Estimated by a model fitted to DFT

estimated HSE06 hybrid DFT gives the (N_i–Li_i) defect complex in monoclinic HfO2 (P2_1/c) (remark: shallow levels aren't counted) a transition level above valence band (+4/+3) of 0.96 eV.